Neural-network predictions for materials that may not exist (not first-principles results)

With ML-r²SCAN, we obtain for FeCuSiSe3SBr in Cm an abs(dh) of 2.92 pC/N. Calculations on rhombohedral Rb2Ca3Ta2O9 in R32, #155 with ML-r²SCAN yield an abs(dh) of 0.08 pC/N. Calculations on trigonal Cs3Sb3O6(BO3)2 in P31m, #157 with ML-r²SCAN yield an abs(dh) of 0.51 pC/N. Calculations on Ag2InAlTe4 in I-42m with ML-r²SCAN+rVV10 and r²SCAN yield an abs(dh) of 0.00 pC/N. Calculations on rhombohedral Mg3Tl2O6 in R3, #146 with ML-r²SCAN+rVV10 and r²SCAN yield an abs(dh) of 2.25 pC/N. Calculations on orthorhombic Ba5SnTi4O15 in Cmm2, #35 with ML-r²SCAN yield an abs(dh) of 25.47 pC/N. With ML-r²SCAN, we obtain for monoclinic Li2ZnSiTeS3 in Cm, #8 an abs(dh) of 1.00 pC/N. With ML-r²SCAN+U and HSE06, we obtain for tetragonal KCoS2 in I-42d, #122 an abs(dh) of 0.00 pC/N. With ML-r²SCAN, we obtain for monoclinic LaFe3(GaO3)4 in P2, #3 an abs(dh) of 1.03 pC/N. With ML-r²SCAN, we obtain for orthorhombic CaCu2GeSe4 in Ama2, #40 an abs(dh) of 2.61 pC/N. With ML-r²SCAN, we obtain for monoclinic ordered NaSe0.5S1.5 in Cc, #9 an abs(dh) of 4.42 pC/N. With ML-r²SCAN, we obtain for BeSiP2 in I-42d an abs(dh) of 0.01 pC/N. Calculations on SrMg2BaSe4 in Ama2 with ML-r²SCAN yield an abs(dh) of 1.42 pC/N. With ML-r²SCAN, we obtain for SnNiH4 in Cmc21 an abs(dh) of 12.22 pC/N. With ML-r²SCAN, we obtain for Nb2Pd2InBi in I-42d an abs(dh) of 0.02 pC/N. Calculations on monoclinic SrMg2Al2N4 in Cm, #8 with ML-r²SCAN yield an abs(dh) of 0.86 pC/N. Calculations on cubic MgTiCoAl in F-43m, #216 with ML-r²SCAN yield an abs(dh) of 0.10 pC/N. With ML-r²SCAN, we obtain for tetragonal Ag2CdTiS4 in I-4, #82 an abs(dh) of 0.04 pC/N. Calculations on tetragonal AgAl4GaSe8 in P-42m, #111 with ML-r²SCAN+rVV10 and r²SCAN yield an abs(dh) of 0.00 pC/N. With ML-r²SCAN, we obtain for orthorhombic Li3CaHg6B5S16 in Cmc21, #36 an abs(dh) of 2.11 pC/N. With ML-r²SCAN, we obtain for CdBa2S3 in Cc an abs(dh) of 2.33 pC/N. With ML-r²SCAN, we obtain for tetragonal In2HgGe3Se7S3 in I-4, #82 an abs(dh) of 0.40 pC/N. With ML-r²SCAN+rVV10 and r²SCAN, we obtain for tetragonal AgIn4SmTe8 in P-42m, #111 an abs(dh) of 0.11 pC/N.